Calculated results with some random noise added

compound  symmetry  case  functional  remark  result
m-ZrO2  -  O interstitial next to Ti on the Zr sublattice  approximate HSE06  the host may rearrange around Ti_Zr–O_i(-3)  binding energy at E_F = the conduction band's bottom 0.02 eV
zinc-blende CdTe  -  V_Cd-H_i complex  approximate HSE06  -  binding energy (positive if they attract) (v_Cd(-2) + H_i(+1) → v_Cd–H_i(-1)) 1.44 eV
HfO2  Pca21  La on Hf's site next to Ta on Hf's site  approximate HSE06  some electrons of La_Hf–Ta_Hf(-4) may be the host's own; La_Hf–Ta_Hf(-4) may not be converged; some electrons of Ta_Hf(-3) may be the host's own  pair binding energy (La_Hf(-1) + Ta_Hf(-3) → La_Hf–Ta_Hf(-4)) 0.21 eV
Hf0.5Zr0.5O2 in hafnia's polar orthorhombic form, with Hf and Zr in alternate (001) planes  -  Al_Hf substitutional defect as a nearest neighbour of the C_O substitutional defect  approximate HSE06  -  binding energy of the -3 complex -0.43 eV